Estimated by a model fitted to DFT

estimated r2SCAN+rVV10 predicts that Pt$_2$Ge (10$\bar{1}$0) (P$\bar{6}$2m) on a ZrN (100) (Fm$\bar{3}$m) substrate has a work of separation of 2.64 J/m².
estimated r2SCAN+rVV10 gives ThNi$_2$ (10$\bar{1}$1) (P6/mmm) on a Re (0001) (P6$_3$/mmc) substrate a work of separation of 4.06 J/m².
estimated r2SCAN+rVV10 predicts that Fm-3m ZrB12(100) on Pnma TcP3(100) (remark: this method failed a lab check: work of separation) has a work of separation of 2.57 J/m².
estimated r2SCAN+rVV10 predicts that a Ni (111)/W-ended W$_2$B (001) stack (remark: this method has passed no lab check, and failed one on pairs that react) has a work of separation of 5.45 J/m².
estimated r2SCAN+rVV10 predicts that a Fe (110)/Mo$_5$Si$_3$ (101) stack (remark: this method has passed no lab check, and failed one on pairs that react) has a work of separation of 4.32 J/m².
estimated r2SCAN+rVV10 gives Zr$_2$Si (101) (I4/mcm) on an IrSi (101) (Pnma) substrate a work of separation of 3.67 J/m².
estimated r2SCAN+rVV10 predicts that Pnnm CrB4(001) on P63/mmc Re(0001) has a work of separation of 5.52 J/m².
estimated r2SCAN+rVV10 gives Ag$_2$SeO$_4$ (011) (Fddd) on a MoSe$_2$ (0001) (P6$_3$/mmc) substrate a work of separation of 0.49 J/m².
estimated r2SCAN+rVV10 predicts that Pm-3m CoAl(110) on I4/mmm Li2CN2(101) (remark: this method failed a lab check: work of separation) has a work of separation of 0.49 J/m².
estimated r2SCAN+rVV10 predicts that HoTl (110) (Pm$\bar{3}$m) on a CuMnAs (001) (P4/nmm) substrate has a work of separation of 2.66 J/m².
estimated r2SCAN+rVV10 predicts that a Pt (111)/NbSi$_2$ (11$\bar{2}$1) stack (remark: this method has passed no lab check, and failed one on pairs that react) has a work of separation of 4.74 J/m².
estimated r2SCAN+rVV10 gives Zr (10$\bar{1}$1) (P6$_3$/mmc) on a NiAl (110) (Pm$\bar{3}$m) substrate a work of separation of 3.59 J/m².
estimated r2SCAN+rVV10 gives Cmcm SrSn(010) on R-3m As(0001) a work of separation of 0.77 J/m².
estimated r2SCAN+rVV10 gives Pm-3m LaSn3(100) on Fm-3m ErSb(100) a work of separation of 1.07 J/m².
estimated r2SCAN+rVV10 gives MgI$_2$ (0001) (P$\bar{3}$m1) on a Cu$_2$MgSiS$_4$ (010) (Pmn2$_1$) substrate a work of separation of 0.21 J/m².
estimated r2SCAN+rVV10 gives ZrTe$_2$ (0001) (P$\bar{3}$m1) on a Ti$_5$Si$_4$ (100) (P4$_1$2$_1$2) substrate a work of separation of 1.46 J/m².